Approximate values from a learned model for known or invented materials (not simulated directly):

formula, space group, system, method, remark, result
As2 Ba2 Cs1 K1 S8 (110), C2/c, -, ML-r²SCAN, -, IP 5.19 eV
Fe3MoW3O16, R3m, (10-14) surface, ML-r²SCAN+U+rVV10, -, IP 6.75 eV
Zr6TaPd3C6Bi2, Fm-3m, -, ML-r²SCAN+rVV10, -, ΔEf -0.71 eV/atom
cubic LaMg2(100)/monoclinic HfO2(11-1), -, -, ML-r²SCAN+rVV10, this method failed a lab check, interface separation energy 1.33 J m-2
non-crystalline Si0.8Ca0.2O1.116N0.456, -, -, ML-r²SCAN with HSE06's shift, a learned potential made the glass; this method failed a lab check, predicted Tauc band gap 5.53 eV
non-crystalline Si0.91Al0.09O1.19N0.51, -, -, ML-r²SCAN, a learned potential made the glass, per-atom formation energy -2.27 eV/atom
PbTiO3/LaScO3 heterojunction on a (001) YInO3 substrate, -, -, an ML model of a dielectric-dependent hybrid + SOC, this method failed a lab check, CBM of LaScO3 relative to PbTiO3 2.77 eV
Cd4SO4F8, Imm2, (001) surface, ML-r²SCAN+rVV10, -, IP 7.65 eV
NiAl(110)/ML GaSe, -, -, ML-r²SCAN+rVV10, -, unrelaxed separation energy per unit area 0.32 J m-2
B1 O5 Si1 Y1, P21/c, C at the O position, ML-r²SCAN with HSE06 band edges, further charges may be stable, (0/1-) thermodynamic transition level above the valence band edge 3.23 eV
Cs2 Ga1 In1 Te4, I-42m, -, ML-r²SCAN+rVV10, -, bulk elastic modulus 20.3 GPa
PdZn3, P42/mnm, (100) surface, ML-r²SCAN, -, workfunction 4.29 eV